Estimated by a model fitted to DFT

crystal	symmetry	case	theory	remark	result
ferroelectric orthorhombic HfO<sub>2</sub>	-	Sr incorporated on the Hf sublattice neighboring Lu incorporated on the Hf sublattice	ML-predicted DFT-HSE06	shallow levels aren't counted	transition level above valence band (+1/0) 0.58 eV
CSi	#216	vacancy-assisted diffusion of substitutional Fe on Si sites, 3C, doubly negative	ML-estimated DFT-r2SCAN	-	migration barrier 4.05 eV